Estimated by a model fitted to DFT

- MnTiO3(0001)/CuPN2(100): estimated r2SCAN+rVV10 interface separation energy 1.8 J m-2
- NiAs(10-10)/ZnO(11-20): estimated r2SCAN+rVV10 (remark: this method failed a lab check: work of separation) interface separation energy 0.7 J m-2
- I4/mmm RbAgO(101) on P21 HfZrO4(102) [ferroelectric hafnia (210)]: estimated r2SCAN+rVV10 interface separation energy 1.1 J m-2
- NbSi2(10-10)/AgI(110): estimated r2SCAN+rVV10 (remark: this method failed a lab check: work of separation) interface separation energy 1.3 J m-2
- Ba3As2O8(0001)/LiI(100): estimated r2SCAN+rVV10 interface separation energy 0.3 J m-2
- NiSb(10-10)/Zr(10-10): estimated r2SCAN+rVV10 interface separation energy 3.4 J m-2
- RbAu(110)/tetragonal ZrO2(100): estimated r2SCAN+rVV10 interface separation energy 0.7 J m-2
- P6/mmm LaCu2(10-10) on P-4m2 InGaAs2(100) [zincblende (110)]: estimated r2SCAN+rVV10 (remark: this method failed a lab check: work of separation) interface separation energy 2 J m-2
- Pm-3m Pd3Sn(111) on P-6m2 WN(10-10): estimated r2SCAN+rVV10 interface separation energy 1.5 J m-2
- HfIr3(111)/Ba3V2O8(0001): estimated r2SCAN+rVV10 (remark: this method failed a lab check: work of separation) interface separation energy 1.1 J m-2
- FeAl3Si2(001)/Pt(100): estimated r2SCAN+rVV10 interface separation energy 5.2 J m-2
- LaRh2(100)/TiP2S6(100): estimated r2SCAN+rVV10 (remark: this method failed a lab check: work of separation) interface separation energy 2.2 J m-2
- MnGa(001)/c-BN(110): estimated r2SCAN+rVV10 (remark: this method failed a lab check: work of separation) interface separation energy 2.3 J m-2
- Fm-3m Fe3Al(100) on P4/mmm CoPt(001): estimated r2SCAN+rVV10 interface separation energy 5 J m-2
- GeAsSe(001)/Cs2PbCl6(100): estimated r2SCAN+rVV10 interface separation energy 0.1 J m-2
- HfRu(100)/K2PdCl4(001): estimated r2SCAN+rVV10 (remark: this method failed a lab check: work of separation) interface separation energy 1.5 J m-2